* Fr2LiGaF6 [Fm-3m], (111) surface: ML-r2SCAN meta-GGA VBM depth below vacuum 6.79 eV
* Mn7S10Sb2 [C2/m], (10-1) surface: ML-r2SCAN meta-GGA VBM depth below vacuum 4.91 eV
* N4O2Pa3Rb [P-3m1], (0001) surface: ML-r2SCAN+rVV10 VBM depth below vacuum 1.23 eV
* N14H24 [C2/m], (20-1) surface: ML-r2SCAN+rVV10 VBM depth below vacuum 4.26 eV